Surrogate-model predictions

Within ML-estimated r2SCAN+rVV10, a cubic YMg(100)/cubic Mo3Ge(100) junction is found to have a work of separation of 3.01 J/m².
a tetragonal TeO2(110)/scheelite-type CaZnF4(112) junction was studied in ML-estimated r2SCAN+rVV10, where its work of separation equals 0.66 J/m².
Within ML-estimated r2SCAN+rVV10, an orthorhombic YSi(111)/orthorhombic Ag2GeO3(001) junction (remark: this method failed a lab check: work of separation) is found to have a work of separation of 2.45 J/m².
a rhombohedral Bi(0001)/cubic Co2MnSi(110) junction was studied in ML-estimated r2SCAN+rVV10, where its work of separation equals 1.31 J/m².
a B2 HoMg(110)/trigonal Ac2O3(01-11) junction was studied in ML-estimated r2SCAN+rVV10 (remark: this method failed a lab check: work of separation), where its work of separation equals 1.25 J/m².
Pm-3m VIr3(100) on R-3m Ba2NF(10-14) was studied in ML-estimated r2SCAN+rVV10 (remark: this method failed a lab check: work of separation), where its work of separation equals 2.22 J/m².
a cubic CoAl(110)/monoclinic MoO2(010) junction was studied in ML-estimated r2SCAN+rVV10, where its work of separation equals 1.95 J/m².
Within ML-estimated r2SCAN+rVV10, P213 RhSi(100) on P42/n Nb3Si(100) is found to have a work of separation of 3.7 J/m².
an α-MoB(001)/trigonal MgO2H2(0001) junction was studied in ML-estimated r2SCAN+rVV10 (remark: this method failed a lab check: work of separation), where its work of separation equals 0.41 J/m².
Within ML-estimated r2SCAN+rVV10, a cubic SrTiO3(110)/cubic GaP(100) junction is found to have a work of separation of 0.68 J/m².
a FeB-type ZrGe(001)/orthorhombic Ru2Si(001) junction was studied in ML-estimated r2SCAN+rVV10, where its work of separation equals 3.24 J/m².
Within ML-estimated r2SCAN+rVV10, Fd-3m LiZn(111) on Im-3m V(110) is found to have a work of separation of 2.56 J/m².
Within ML-estimated r2SCAN+rVV10, an orthorhombic CaZrO3(001)/orthorhombic AgCuS(010) junction is found to have a work of separation of 0.64 J/m².
Within ML-estimated r2SCAN+rVV10, a cubic ZrMo2(110)/cubic Ba3SnO(110) junction is found to have a work of separation of 1.63 J/m².
a perovskite NdRhO3(001)/rhombohedral InF3(01-12) junction was studied in ML-estimated r2SCAN+rVV10, where its work of separation equals 1.61 J/m².
the BaO-terminated cubic perovskite-type BaSnO3(001)–Rh(001) interface was studied in ML-estimated r2SCAN+rVV10 (remark: this method failed a lab check: a work of adhesion's change between two substrates), where its work of separation equals 1.05 J/m².
a tetragonal Ti5Te4(110)/tetragonal CoPt(001) junction was studied in ML-estimated r2SCAN+rVV10, where its work of separation equals 2.37 J/m².
a cubic HoTl(110)/cubic TaN(100) junction was studied in ML-estimated r2SCAN+rVV10, where its work of separation equals 2.06 J/m².
P63/mmc Ho(10-10) on Pmc21 AlInN2(100) [wurtzite (11-20)] was studied in ML-estimated r2SCAN+rVV10 (remark: this method failed a lab check: work of separation), where its work of separation equals 3.04 J/m².
a tetragonal Fe2B(211)/tetragonal Ta2B(211) junction was studied in ML-estimated r2SCAN+rVV10, where its work of separation equals 4.89 J/m².
P6/mmm YbSi2(10-11) on Im-3m Cr(100) was studied in ML-estimated r2SCAN+rVV10, where its work of separation equals 2.53 J/m².
Fm-3m Pt(110) on P213 PdGa(110) was studied in ML-estimated r2SCAN+rVV10, where its work of separation equals 4.37 J/m².
a hexagonal Nb2GaC(0001)/orthorhombic ScGe2(010) junction was studied in ML-estimated r2SCAN+rVV10, where its work of separation equals 4.53 J/m².
Within ML-estimated r2SCAN+rVV10, a trigonal SiTe2(10-10)/tetragonal Nb5Te4(100) junction is found to have a work of separation of 0.66 J/m².